Machine-learning estimates, not calculations

According to ML-r2SCAN+rVV10, CrB4 (001) (Pnnm) on TaB2 (0001) (P6/mmm) has a separation work of 5.37 J m-2. According to ML-r2SCAN+rVV10, Pm-3m ScRh3(111) on P-3m1 CaMg2Bi2(0001) (remark: this method failed a lab check: work of separation) has a separation work of 1.98 J m-2. According to ML-r2SCAN+rVV10, Ta2N (10-10) (P-31m) on PrMg (110) (Pm-3m) has a separation work of 2.74 J m-2. According to ML-r2SCAN+rVV10, VB (010) (Cmcm) on NbGe2 (0001) (P6222) has a separation work of 4.45 J m-2. At the ML-r2SCAN+rVV10 level, Fm-3m Pd(111) on I-42m Ag2ZnSnS4(001) (remark: this method failed a lab check: work of separation) shows a separation work of 1.4 J m-2. According to ML-r2SCAN+rVV10, ZrB12 (111) (Fm-3m) on TaN (10-10) (P-62m) has a separation work of 5.08 J m-2. According to ML-r2SCAN+rVV10, Cr5B3 (001) (I4/mcm) on Rh2O3 (100) (Pbcn) (remark: this method failed a lab check: work of separation) has a separation work of 4.75 J m-2. According to ML-r2SCAN+rVV10, Co (111) (Fm-3m) on ThNi2 (10-11) (P6/mmm) has a separation work of 3.66 J m-2. According to ML-r2SCAN+rVV10, Mo2C (010) (Pbcn) on HoTl (110) (Pm-3m) has a separation work of 3.41 J m-2. At the ML-r2SCAN+rVV10 level, FeCo (110) (Pm-3m) on GaAs (111)B (F-43m) (remark: this method failed a lab check: work of separation) shows a separation work of 2.56 J m-2. According to ML-r2SCAN+rVV10, PtSi (101) (Pnma) on Co2MnSi (110) (Fm-3m) has a separation work of 3.34 J m-2. At the ML-r2SCAN+rVV10 level, P6/mmm YGa2(10-11) on Fm-3m Al(110) shows a separation work of 1.87 J m-2. According to ML-r2SCAN+rVV10, the Zn (0001)–rock salt-structured CaO (001) interface (remark: this method failed a lab check: a work of adhesion's change between two substrates) has an ideal work of separation (W_sep) of 0.75 J m-2. At the ML-r2SCAN+rVV10 level, BaWO4 (001) (I41/a) on BaMg2Sb2 (0001) (P-3m1) shows a separation work of 0.69 J m-2. At the ML-r2SCAN+rVV10 level, In(101) on K-ended KMgF3(001) (cubic perovskite structure) (remark: this method failed a lab check: a work of adhesion's change between two substrates) shows an ideal work of separation (W_sep) of 0.27 J m-2. At the ML-r2SCAN+rVV10 level, the Ta (110)–delafossite-structured PdCoO2 (01−11) interface (remark: this method has passed no lab check, and failed one on pairs that react) shows an ideal work of separation (W_sep) of 4.41 J m-2.